Machine-learning estimates, not calculations

| Formula | Functional | Remark | Work of separation [J/m2] |
|---|---|---|---|
| Ag(110) grown on Co2MnAl(110) | surrogate r²SCAN+rVV10 | - | 2.69 |
| CoSn2(101) grown on RuO2(110) | surrogate r²SCAN+rVV10 | - | 1.65 |
| BaS3(100) grown on InN(0001)B | surrogate r²SCAN+rVV10 | - | 1.39 |
| α-MoB-structured WB(110) with an In(101) overlayer | surrogate r²SCAN+rVV10 | this method has passed no lab check, and failed one on pairs that react | 1.87 |